Estimated by a model fitted to DFT

Q: What does surrogate r²SCAN+rVV10 give for a hexagonal Pt2Ge(10-10)/orthorhombic Ba2ZnSb2(010) junction (remark: this method failed a lab check: work of separation)?
A: The work of separation is 1.7 J/m^2.

Q: What does surrogate r²SCAN+rVV10 give for In(101) on NbN(110) (rock salt structure) (remark: this method has passed no lab check, and failed one on pairs that react)?
A: The work of separation is 2.09 J/m^2.

Q: What does surrogate r²SCAN+rVV10 give for a B27-TiB(001)/tetragonal AgYTe2(001) junction (remark: this method failed a lab check: work of separation)?
A: The work of separation is 1.75 J/m^2.

Q: What does surrogate r²SCAN+rVV10 give for Sr(001) in contact with FeSi-structured RhSi(110) (remark: this method has passed no lab check, and failed one on pairs that react)?
A: The work of separation is 2.03 J/m^2.

Task: estimate the surrogate r²SCAN+rVV10 result for Fm-3m NaCl(100) on I4/mmm Ba3In2O6(001).
Answer: work of separation 0.4 J/m^2

Q: What does surrogate r²SCAN+rVV10 give for P4/nmm PrOI(001) on P21/c NdS2(010)?
A: The work of separation is 0.28 J/m^2.

Q: What does surrogate r²SCAN+rVV10 give for I4/mmm NbPd3(112) on F-43m AlP(110) (remark: this method failed a lab check: work of separation)?
A: The work of separation is 2.43 J/m^2.

Q: What does surrogate r²SCAN+rVV10 give for P-6m2 MoP(10-11) on P4mm BaTiO3(110) (remark: this method failed a lab check: work of separation)?
A: The work of separation is 1.62 J/m^2.

Q: What does surrogate r²SCAN+rVV10 give for Sr(001) on BaO-ended BaTiO3(001) (cubic perovskite structure) (remark: this method failed a lab check: a work of adhesion's change between two substrates)?
A: The work of separation is 0.42 J/m^2.

Task: estimate the surrogate r²SCAN+rVV10 result for a tetragonal Ba2OTe(001)/cubic ScN(100) junction.
Answer: work of separation 0.4 J/m^2

Task: estimate the surrogate r²SCAN+rVV10 result for a rhombohedral LaAlO3(10-14)/palmierite-type Sr3V2O8(01-12) junction.
Answer: work of separation 1.27 J/m^2

Q: What does surrogate r²SCAN+rVV10 give for Pm-3n Nb3Au(111) on Pnma PdGe(111)?
A: The work of separation is 3.51 J/m^2.

Task: estimate the surrogate r²SCAN+rVV10 result for a tetragonal NbPd3(112)/hexagonal ScB2(0001) junction.
Answer: work of separation 4.91 J/m^2

Task: estimate the surrogate r²SCAN+rVV10 result for a hcp Os(0001)/B2 YAg(111) junction.
Answer: work of separation 3.42 J/m^2

Task: estimate the surrogate r²SCAN+rVV10 result for a D03 LaMg3(111)/rhombohedral NiTiO3(0001) junction (remark: this method failed a lab check: work of separation).
Answer: work of separation 2.86 J/m^2

Q: What does surrogate r²SCAN+rVV10 give for a Heusler Co2MnSn(100)/cubic LaS(100) junction?
A: The work of separation is 2.5 J/m^2.

Task: estimate the surrogate r²SCAN+rVV10 result for a monoclinic Pt6Si5(001)/α-ThSiO4(100) junction (remark: this method failed a lab check: work of separation).
Answer: work of separation 1.52 J/m^2

Task: estimate the surrogate r²SCAN+rVV10 result for Pa-3 PdSb2(111) on P63/mmc Be(0001).
Answer: work of separation 2.36 J/m^2

Q: What does surrogate r²SCAN+rVV10 give for a pyrochlore Bi2Ir2O7(110)/cubic HfN(100) junction?
A: The work of separation is 3.32 J/m^2.

Task: estimate the surrogate r²SCAN+rVV10 result for R-3m Y2C(0001) on R-3m B6As(0001) (remark: this method failed a lab check: work of separation).
Answer: work of separation 3.36 J/m^2

Task: estimate the surrogate r²SCAN+rVV10 result for Im-3m Ta(110) on Pnma Mg2SiO4(010) (remark: this method failed a lab check: work of separation).
Answer: work of separation 1.77 J/m^2

Q: What does surrogate r²SCAN+rVV10 give for Fm-3m NiSi2(111) on Cmmm Nb5B6(010)?
A: The work of separation is 4.14 J/m^2.

Task: estimate the surrogate r²SCAN+rVV10 result for a cubic InP(110)/cubic ZnAl2O4(110) junction.
Answer: work of separation 1.14 J/m^2

Task: estimate the surrogate r²SCAN+rVV10 result for Fm-3m LiCl(100) on Pm-3m BaZrO3(110).
Answer: work of separation 0.95 J/m^2

Task: estimate the surrogate r²SCAN+rVV10 result for a C15 YRh2(100)/defect chalcopyrite ZnAl2Te4(100) junction (remark: this method failed a lab check: work of separation).
Answer: work of separation 2.09 J/m^2

Task: estimate the surrogate r²SCAN+rVV10 result for a tetragonal TiSb2(112)/hexagonal Sc2O2S(0001) junction (remark: this method failed a lab check: work of separation).
Answer: work of separation 0.55 J/m^2

Task: estimate the surrogate r²SCAN+rVV10 result for Fm-3m Cs2SnCl6(100) on Fd-3m La2Sn2O7(100).
Answer: work of separation 0.55 J/m^2

Task: estimate the surrogate r²SCAN+rVV10 result for Fm-3m Pt(100) on Pnnm PtO2(010) (remark: this method failed a lab check: work of separation).
Answer: work of separation 2.62 J/m^2

Task: estimate the surrogate r²SCAN+rVV10 result for a bcc Mo(100)/cubic LaRh2(100) junction.
Answer: work of separation 4.12 J/m^2

Task: estimate the surrogate r²SCAN+rVV10 result for a cubic Si(100)/orthorhombic NaAlF4(010) junction.
Answer: work of separation 0.19 J/m^2

Q: What does surrogate r²SCAN+rVV10 give for Ir(001) on Al-ended Ti3AlC2(0001) (312 MAX structure) (remark: this method has passed no lab check, and failed one on pairs that react)?
A: The work of separation is 5.71 J/m^2.

Q: What does surrogate r²SCAN+rVV10 give for a CsCl-type YbPd(110)/trirutile MgSb2O6(101) junction (remark: this method failed a lab check: work of separation)?
A: The work of separation is 2.89 J/m^2.